Surrogate-model predictions

estimated r2SCAN predicts that the Al interstitial with charge +1 in ZrSiO4 [I41/amd] (zircon-type) has a migration barrier of 1.27 eV.
ML-HSE06 gives an O atom occupying a C site paired with a Li interstitial in C [Fd-3m] an energy released by the reaction O_C(-1) + Li_i(0) → O_C–Li_i(-1) of 5.31 eV.
ML-predicted HSE06 predicts that a complex of N at an O site and a Sn atom occupying an Al site in alpha-Al2O3 (remark: shallow levels aren't counted) has a transition level above valence band (0/-2) of 6.64 eV.
surrogate HSE06 gives one Na atom in place of a host Hf atom as a nearest neighbour of substitutional B on the Hf site in monoclinic HfO2 a binding energy (positive if they attract) (B_Hf(0) + Na_Hf(+1) → B_Hf–Na_Hf(+1)) of 1.62 eV.